Zn₀.₇₅Mg₀.₂₅S₀.₁₂₅Se₀.₈₇₅/ZnCdSe (81.25% Zn) heterojunction, (001) orientation, at the in-plane lattice constant of Zn₀.₀₆₂₅Cd₀.₉₃₇₅S; ML-HSE06 with spin–orbit coupling; predicted band gap of Zn₀.₇₅Mg₀.₂₅S₀.₁₂₅Se₀.₈₇₅: 2.42 eV
Mg₂CoAuN [P4/mmm, no. 123]; ML-DFT (r2SCAN); imaginary part of the interband dielectric function at 1.25 eV: 24.2